According to ML-HSE06 with spin–orbit coupling, the InAlAs (In content 75%)/AlGaSb (Al content 50%) heterojunction on a (001) InP substrate (remark: this method failed a lab check) has a hole barrier from the first layer into the second of -0.74 eV.

According to ML-DFT-r2SCAN, RbTa2NbAg2B2O12 (P-1) has a predicted band gap of 2.44 eV.

According to ML-DFT-r2SCAN, a film of FeZr on amorphous HfSiO4, with 2 interfacial O atoms per nm² (remark: a learned potential made the glass; this method failed a lab check) has an effective work function of 3.94 eV.

According to ML-DFT-r2SCAN, the (001) face of Hf4NiC3P2 (P21/m, #11) has a work function of 4.96 eV.